Estimated by a model fitted to DFT

[ML-estimated r2SCAN meta-GGA] zinc-blende ZnTe, Nb_i diffusion, charge state +3: migration barrier = 1.45 eV